Estimates for ideal, clean interfaces

P63/mmc ScTe(10-10) on top of Fm-3m HgF2(111) / surrogate r²SCAN+rVV10 (remark: this method failed a lab check: work of separation) / work of separation per unit area 1.86 J m⁻²
F-43m GaSb(110) on top of R-3 Ba2BiSbO6(10-14) / surrogate r²SCAN+rVV10 / work of separation per unit area 0.9 J m⁻²
Fm-3m Ag(111) on top of Pm-3n V3Sn(100) / surrogate r²SCAN+rVV10 / work of separation per unit area 2.29 J m⁻²
Fm-3m TaC(100) on Fm-3m PbTe(100) / surrogate r²SCAN+rVV10 (remark: this method failed a lab check: work of separation) / work of separation per unit area 1 J m⁻²
Im-3m Na(111) on top of Fm-3m PtIn2(111) / surrogate r²SCAN+rVV10 / work of separation per unit area 1.17 J m⁻²
P-6m2 ZrTe(10-10) on top of I41/a SrZnF4(101) / surrogate r²SCAN+rVV10 (remark: this method failed a lab check: work of separation) / work of separation per unit area 0.33 J m⁻²
Pm-3m ScAl3(100) on top of Fm-3m LiH(100) / surrogate r²SCAN+rVV10 (remark: this method failed a lab check: work of separation) / work of separation per unit area 0.61 J m⁻²
Fm-3m Ca(100) on top of Fm-3m Rb2Te(110) / surrogate r²SCAN+rVV10 (remark: this method failed a lab check: work of separation) / work of separation per unit area 0.4 J m⁻²